According to ML-r2SCAN, Ba2Ra4O3F6 [F222] has an elastic shear modulus of 21.4 GPa.
At the ML-r2SCAN+rVV10, quasi-harmonic to first order level, CsCrZnSe₃ [#63] shows a mean linear thermal expansion coefficient at room temperature from r2SCAN of 18.5 ppm/°C.
According to ML-r2SCAN+rVV10, amorphous B59Si41 at 2.741 g/cm³ (remark: a learned potential made the glass) has a formation energy per atom of 0.30 eV atom⁻¹.
At the ML-r2SCAN level, amorphous Si64Al26Y10 oxynitride with 36% N (remark: a learned potential made the glass) shows a formation energy per atom of -2.31 eV atom⁻¹.